Machine-learning estimates, not calculations

Calculations on Te substituting for Si immediately neighbouring Cl substituting for Si in c-Si with ML-predicted HSE06 (remark: shallow levels aren't counted) yield a location of ε(+2/+1) above the valence band edge of 0.47 eV.

Calculations on Nb substituting for Hf as a nearest neighbour of the W-on-Hf substitution in monoclinic HfO2 with estimated HSE06 (remark: shallow levels aren't counted) yield a (-1/-2) level measured from the valence band maximum of 5.1 eV.